# Estimates from a network trained on simulations for known or invented materials (not first-principles results)

(102)-oriented ErBi2O4I surface [P4/mmm], from the bulk band edges | ML-r²SCAN (remark: 4f levels left out) | ionization energy 5.78 eV
amorphous SiYSnOxNy (Si:Y:Sn = 66:21:13, O:N = 75:25) | ML-r²SCAN+rVV10 (remark: a learned potential made the glass) | density 3.76 g/cm³
MgB7 [Cmmm], Li on Mg's site | ML-HSE06 (remark: further charges may be stable) | transition level above valence band (0/-1) 0.44 eV
amorphous Fe79W17Ga4 oxide | ML-r²SCAN (remark: a learned potential made the glass) | static dielectric constant 14.1
Ba0.5Pb0.5SnO3/KNbO3 on SrHfO3(001) | an ML model of a dielectric-dependent hybrid with spin–orbit coupling (remark: this method failed a lab check) | hole barrier from the first layer into the second -0.23 eV
CuNi4C9 [Pbam] | ML-r²SCAN | plasma frequency 2.93 eV
TiSi2(010) [Fddd] on hexagonal WSe2(0001) | ML-r²SCAN+rVV10 (remark: this method failed a lab check) | work of separation 0.44 J/m²
GaAl2P3 [Cc] | ML-r²SCANh | static permittivity 9.8
LaCu2 on Si(111), with segregated F | ML-r²SCAN with HSE06 band edges (remark: this method failed a lab check) | electron barrier 0.42 eV
SiO2(101) [P4_12_12] on cubic Sr3SnO(110), lattice match 3 | ML-r²SCAN+rVV10 (remark: this method failed a lab check) | work of separation 2.35 J/m²
ZnBeS2 [Pna21] | ML-HSE06 with spin-orbit coupling where it matters, averaged at 300 K, over all directions | mean hole mass in HSE06 0.92 mₑ
Ti3AlNi3W [Pmmm] | ML-r²SCAN | plasma frequency 3.37 eV
BaCu9Mo3O19 [P2_1] | ML-PBE0 | energy of formation -1.35 eV/atom
amorphous Si62Ta33P5 oxynitride with 45% N | ML-r²SCAN+rVV10 (remark: a learned potential made the glass) | Young's modulus 131 GPa
Ag(111)–MgSiN2(100) interface | ML-r²SCAN+rVV10 with HSE06 band edges | electron barrier 3.44 eV
(010)-oriented Ag2SnSeS2 surface [Cmc2_1] | ML-r²SCAN+rVV10 | surface energy 0.39 J/m2
Zr3Sn3Pd4Au2 [Cm] | ML-r²SCAN | predicted band gap 0.00 eV
La2Ni3B5 [Ibam] | ML-r²SCAN | phonon-limited resistivity at 300 K 91 μΩ cm
(11-1)-oriented Nb3Mn2Se8 surface [C2/m] | ML-RPBE | adsorption energy of C by RPBE 3.76 eV
NbSn2–3C-SiC(100) interface | ML-r²SCAN with HSE06 band edges (remark: this method failed a lab check) | electron barrier 0.42 eV
ZrZn on β-Ga2O3(-201) | ML-r²SCAN with HSE06 band edges (remark: this method failed a lab check) | electron barrier -0.24 eV
Cu(001)–YSi(111) interface | ML-r²SCAN+rVV10 (remark: this method failed a lab check) | work of separation 2.58 J/m²
amorphous Y54La34Si12 oxide | ML-r²SCAN (remark: a learned potential made the glass) | predicted gap with tail states 4.07 eV
ScSi2TaO8 [I-4m2] | ML-r²SCAN | mean electron mass 2.74 m_e
amorphous Ta0.61Ga0.25Ba0.14O2.04 | ML-r²SCAN (remark: a learned potential made the glass) | static dielectric constant 15.2
HfGa3 on Si(001) | ML-r²SCAN | interface energy 1.05 J/m²
AuRhUS3 [Cmcm] | ML-HSE06 | predicted band gap 0.05 eV
AgMgFeF6 [P-31c] | ML-r²SCAN | mean electron mass 40 m_e
RhBi–BP(001) interface | ML-r²SCAN | interface energy 0.75 J/m²
amorphous Al2O3/CdMo interface | ML-r²SCAN (remark: a learned potential made the glass; this method failed a lab check) | effective work function 3.90 eV
Co6Sc7C5 [P-62m] | ML-PBEsol | shear modulus 69 GPa
antifluorite Ir2P(110)/zinc-blende ZnTe(100) interface, lattice match 2 | ML-r²SCAN+rVV10 with HSE06 band edges (remark: this method failed a lab check) | electron barrier 1.57 eV